{"compound": "D8m W₅Si₃(101) on a cubic BeSe(110) substrate", "method": "ML-r2SCAN+rVV10", "remark": "this method failed a lab check", "W_sep [J/m2]": 1.38}
{"compound": "cubic Laves phase YNi₂(111) on a trigonal SiO₂(011̄1) substrate, fit 3", "method": "ML-r2SCAN+rVV10", "remark": "this method failed a lab check", "W_sep [J/m2]": 2.87}
{"compound": "Im-3m Fe(111) on Pnma SnSe(100)", "method": "ML-r2SCAN+rVV10", "remark": "this method failed a lab check", "W_sep [J/m2]": 2.00}
{"compound": "P63/mmc BN(0001) on P-3m1 Er2O2Se(0001)", "method": "ML-r2SCAN+rVV10", "remark": "this method failed a lab check", "W_sep [J/m2]": 0.42}
{"compound": "R-3c FeBO3(10-14) on Fd-3m Ge(100)", "method": "ML-r2SCAN+rVV10", "remark": "this method failed a lab check", "W_sep [J/m2]": 1.01}
{"compound": "Fm-3m Ac(111) on Fm-3m TiC(100)", "method": "ML-r2SCAN+rVV10", "remark": "this method failed a lab check", "W_sep [J/m2]": 2.13}
{"compound": "monoclinic MgV₂O₆(001) on a cubic antiperovskite Sr₃BiN(110) substrate", "method": "ML-r2SCAN+rVV10", "remark": "this method failed a lab check", "W_sep [J/m2]": 1.04}
{"compound": "cubic TiN(100) on a trigonal CaMg₂Bi₂(011̄1) substrate, fit 2", "method": "ML-r2SCAN+rVV10", "remark": "this method failed a lab check", "W_sep [J/m2]": 0.73}